Surrogate-model predictions

1. polar orthorhombic HfO<sub>2</sub> (Pca2<sub>1</sub>, orthorhombic), diffusion of O-site I via O vacancies, q=+1: ML-estimated HSE06 migration barrier 3.2 eV
2. θ-Al<sub>2</sub>O<sub>3</sub> (C2/m, monoclinic), diffusion of interstitial Ta, q=+2: ML-estimated r2SCAN migration barrier 1.58 eV